Estimated by a model fitted to DFT

Q: What does estimated hybrid DFT (HSE06) give for a pair made of hafnium substituting for indium and interstitial manganese (Hf_In–Mn_i) in bixbyite indium sesquioxide in Ia-3 (remark: shallow levels aren't counted)?
A: The transition level (4+/3+) above Ev is 0.9 eV.

Q: What does ML-estimated hybrid DFT (HSE06) give for a pair made of silver substituting for magnesium and interstitial lithium (Ag_Mg–Li_i) in MgO (magnesium monoxide) (remark: shallow levels aren't counted)?
A: The donor level (1+/0) above Ev is 1.79 eV.

Q: What does ML-predicted hybrid DFT (HSE06) give for a pair made of lithium substituting for lanthanum and interstitial copper (Li_La–Cu_i) in hexagonal lanthanum(III) oxide (remark: shallow levels aren't counted)?
A: The donor level (1+/0) above Ev is 1.11 eV.

Task: estimate the ML-hybrid DFT (HSE06) result for a pair made of arsenic substituting for selenium and sodium substituting for tungsten (As_Se–Na_W) in 2H-tungsten(IV) selenide (remark: shallow levels aren't counted).
Answer: donor level (1+/0) above Ev 0.03 eV

Q: What does estimated hybrid DFT (HSE06) give for a pair made of phosphorus substituting for oxygen and scandium substituting for titanium (P_O–Sc_Ti) in rutile (titanium(IV) oxide) (remark: shallow levels aren't counted)?
A: The transition level (4+/2-) above Ev is 2.18 eV.

Task: estimate the estimated hybrid DFT (HSE06) result for a pair made of boron substituting for gallium and hafnium substituting for indium (B_Ga–Hf_In) in monoclinic InGaZnO4 (indium gallium zinc oxide) in P2/m (an ordered alloy) (remark: shallow levels aren't counted).
Answer: double donor level (2+/1+) above Ev 0 eV

Q: What does estimated hybrid DFT (HSE06) give for a pair made of phosphorus substituting for hafnium and scandium substituting for hafnium (P_Hf–Sc_Hf) in baddeleyite-type hafnium dioxide (remark: shallow levels aren't counted)?
A: The transition level (0/2-) above Ev is 4.25 eV.

Q: What does surrogate hybrid DFT (HSE06) give for a pair made of a substitutional nitrogen impurity and interstitial vanadium in diamond (carbon) (remark: shallow levels aren't counted)?
A: The double donor level (2+/1+) above Ev is 0.98 eV.

Q: What does ML-predicted hybrid DFT (HSE06) give for Ga on Si's site next to Ge on Si's site in 3C-SiC in F-43m (remark: shallow levels aren't counted)?
A: The acceptor ionization energy (0/1-) is 0.28 eV.

Task: estimate the ML-hybrid DFT (HSE06) result for a pair made of phosphorus substituting for oxygen and interstitial nickel (P_O–Ni_i) in theta-aluminium oxide (remark: shallow levels aren't counted).
Answer: transition level (5+/3+) above Ev 0.37 eV

Task: estimate the ML-predicted hybrid DFT (HSE06) result for a pair made of tin substituting for gallium and interstitial gallium (Sn_Ga–Ga_i) in beta-gallia (remark: shallow levels aren't counted).
Answer: transition level (2+/0) above Ev 4.18 eV

Q: What does ML-estimated hybrid DFT (HSE06) give for a pair made of hafnium substituting for aluminum and phosphorus substituting for aluminum (Hf_Al–P_Al) in AlAs (aluminium arsenide) (remark: shallow levels aren't counted)?
A: The donor level (1+/0) above Ev is 1.84 eV.

Task: estimate the ML-estimated hybrid DFT (HSE06) result for Lu on Si's site next to Zr on Si's site in β-Si3N4 in P63/m (remark: shallow levels aren't counted).
Answer: donor level (1+/0) above Ev 0.31 eV

Task: estimate the ML-predicted hybrid DFT (HSE06) result for Nb on Ga's site next to interstitial F in wurtzite GaN in P63mc (remark: shallow levels aren't counted).
Answer: acceptor ionization energy (0/1-) 3.07 eV

Task: estimate the ML-hybrid DFT (HSE06) result for a pair made of chlorine substituting for oxygen and tungsten substituting for yttrium (Cl_O–W_Y) in C-type yttrium(III) oxide (remark: shallow levels aren't counted).
Answer: transition level (4+/3+) above Ev 2.01 eV

Task: estimate the surrogate hybrid DFT (HSE06) result for a pair made of lutetium substituting for aluminum and selenium substituting for nitrogen (Lu_Al–Se_N) in AlN (aluminium nitride) (remark: shallow levels aren't counted).
Answer: transition level (3+/1+) above Ev 0.38 eV

Task: estimate the surrogate hybrid DFT (HSE06) result for a pair made of beryllium substituting for titanium and fluorine substituting for oxygen (Be_Ti–F_O) in tetragonal strontium titanium oxide in I4/mcm (remark: shallow levels aren't counted).
Answer: transition level (1+/1-) above Ev 0.85 eV

Q: What does surrogate hybrid DFT (HSE06) give for a pair made of carbon substituting for oxygen and interstitial sodium (C_O–Na_i) in cubic scandium(III) oxide (remark: shallow levels aren't counted)?
A: The transition level (7+/5+) above Ev is 1.96 eV.

Task: estimate the estimated hybrid DFT (HSE06) result for a pair made of scandium substituting for silicon and interstitial hydrogen (Sc_Si–H_i) in α-quartz silicon(IV) oxide in P3221 (remark: shallow levels aren't counted).
Answer: transition level (0/2-) above Ev 6.35 eV

Q: What does estimated hybrid DFT (HSE06) give for a pair made of carbon substituting for fluorine and a calcium-site vacancy (C_F–V_Ca) in fluorite calcium difluoride (remark: shallow levels aren't counted)?
A: The double acceptor level (1-/2-) above Ev is 6.2 eV.

Task: estimate the ML-estimated hybrid DFT (HSE06) result for a pair made of fluorine substituting for oxygen and an oxygen antisite on the nitrogen site (F_O–O_N) in sinoite (disilicon dinitride oxide) (remark: shallow levels aren't counted).
Answer: transition level (2+/0) above Ev 2.69 eV

Task: estimate the surrogate hybrid DFT (HSE06) result for Be on Hf's site next to Ta on Hf's site in HfZrO4 in Pc (an ordered alloy) (remark: shallow levels aren't counted).
Answer: acceptor ionization energy (0/1-) 1.2 eV

Q: What does ML-hybrid DFT (HSE06) give for a pair made of interstitial manganese and interstitial oxygen (Mn_i–O_i) in GaP (gallium monophosphide) (remark: shallow levels aren't counted)?
A: The donor level (1+/0) above Ev is 1.43 eV.

Task: estimate the surrogate hybrid DFT (HSE06) result for a pair made of carbon substituting for beryllium and interstitial nitrogen (C_Be–N_i) in wurtzite beryllium monoxide (remark: shallow levels aren't counted).
Answer: double donor level (2+/1+) above Ev 1.1 eV